Surrogate-model predictions

Formula  Functional  Remark  Work of separation [J m⁻²]
Cmcm TiSi2(010) on P4/mmm K2PdCl4(001)  estimated r2SCAN+rVV10  this method failed a lab check: work of separation  1.68
CuZn (110)–InTaO4 (010) (wolframite type) interface  estimated r2SCAN+rVV10  this method failed a lab check: a work of adhesion's change between two substrates  1.43
cubic ZnSe2 (100) on top of monoclinic Lu2SiO5 (10-1)  estimated r2SCAN+rVV10  -  0.63
Ce (001)–HfC (110) (rock salt type) interface  estimated r2SCAN+rVV10  this method has passed no lab check, and failed one on pairs that react  3.95